Predictions of a model fitted to DFT for possibly hypothetical materials.

Formula & Symmetry & System & Functional & Remark & Result \\
\hline
V$_{3}$Sn contact to ZnO(000$\bar{1}$) & - & - & ML-r²SCAN with HSE06 band edges & this method failed a lab check & Schottky barrier height for electrons 0.1 eV \\
Ba$_{3}$Sr$_{3}$Sb$_{2}$As$_{2}$ & Pmmn & - & ML-r²SCAN+rVV10 & - & electron effective mass 0.4 m_0 \\
a-Ge–As–Sb–Te–Se (14 at.% Ge, 26 at.% As, 18 at.% Sb, 19 at.% Te and 23 at.% Se) & - & - & an ML model of a learned potential & - & mass density 5.1 g cm⁻³ \\
LiNpSe$_{2}$ & R$\bar{3}$m & - & ML-r²SCAN & - & mean κ$_{lat}$ at 300 K with no phonon–isotope scattering (r2SCAN phonon BTE) 2.5 W m⁻¹ K⁻¹ \\
K11Cu2Sb3W2S20 & P-421c & - & ML-r²SCAN & - & predicted energy band gap 1.5 eV \\
a-Si$_{0.485}$N$_{0.515}$:H (34 at.% H, density 2.284 g/cm³) & - & - & ML-r²SCAN+rVV10 & a learned potential made the glass & Young modulus 109 GPa \\
a-InZnWO$_{x}$ (In:Zn:W = 71:24:5) & - & - & ML-r²SCAN with HSE06's shift & a learned potential made the glass; this method failed a lab check & predicted optical band gap (Tauc) 2.3 eV \\
amorphous Ta50Si33Y17 oxynitride with 22% N & - & - & ML-r²SCAN & a learned potential made the glass & formation energy -2.6 eV per atom \\
a-Si-Al-O-N (cation ratio Si:Al = 84:16, N/(N+O) = 0.08) & - & - & an ML model of a learned potential & - & mass density 2.3 g cm⁻³ \\
LaPd2Cu & I4/mmm & (001) surface & ML-r²SCAN & - & DFT-r2SCAN adsorption energy of atomic fluorine -2.2 eV \\
Sc4FeGa & P-1 & Fe and Ga on each other's sites, charge: 0 & ML-r²SCAN & - & ΔE for site exchange of a nearby atom pair 0.4 eV \\
ZnSe0.0625Te0.9375/Zn0.625Mg0.375Se0.25Te0.75 on InAs(001) & - & - & ML-HSE06+SOC & this method failed a lab check & conduction band step from ZnSe$_{0.0625}$Te$_{0.9375}$ to Zn$_{0.625}$Mg$_{0.375}$Se$_{0.25}$Te$_{0.75}$ -0.1 eV \\
In0.0625Al0.9375Sb/In0.125Al0.875P0.1875Sb0.8125 on GaSb(001) & - & - & ML-HSE06+SOC & this method failed a lab check & valence band step from In$_{0.125}$Al$_{0.875}$P$_{0.1875}$Sb$_{0.8125}$ to In$_{0.0625}$Al$_{0.9375}$Sb 0.1 eV \\
MgBe$_{2}$N$_{2}$ & I4/mcm & - & ML-r²SCAN, quasi-harmonic to first order & - & average linear CTE at 300 K (r2SCAN) 9 ×10⁻⁶ K⁻¹ \\
amorphous SiO$_{2}$/HfO$_{2}$ with a mixed-oxide dipole layer (75% Ba, 25% P) & - & - & ML-r²SCAN & a learned potential made the glass; this method failed a lab check; the HfO2 is largely crystalline & ΔV$_{T}$ -1.18 V \\
Pu2BiTe3 & P4/nmm & - & ML-r²SCAN+rVV10 & - & bulk modulus K 53 GPa \\
Na$_{5}$TaO$_{5}$ & C2 & - & ML-HSE & - & predicted energy band gap 4.2 eV \\
MoIrGa & F$\bar{4}$3m & - & ML-r²SCAN+rVV10 & - & ω$_{p}$ 1.7 eV \\
ScCu contact to diamond(110) & - & - & ML-r²SCAN & - & specific interfacial energy 2.7 J/m2 \\
TeAs$_{2}$Se$_{4}$O & P1 & - & ML-r²SCAN+rVV10 & - & orientation-averaged linear expansion coefficient α(300 K) 17 ×10⁻⁶ K⁻¹ \\
(0001)-oriented K$_{3}$Rh$_{7}$Pd$_{2}$ surface & R$\bar{3}$m & - & an ML model of the study of adsorption in HSE06+D4 (starting from r²SCAN's structures) & - & HSE06-D4 adsorption energy of OH -0.4 eV \\
CsF & Pbcm & - & ML-r²SCAN and r²SCAN+rVV10 & - & static relative permittivity 8 \\
Y$_{4}$Fe$_{3}$Cu$_{4}$ReRh$_{4}$ & Pmm2 & - & ML-r²SCAN & - & bulk modulus K 132 GPa \\
monolayer TiS3 on W(110) & - & - & ML-r²SCAN+rVV10 & - & unrelaxed work of separation W$_{sep}$ 5.4 J/m2 \\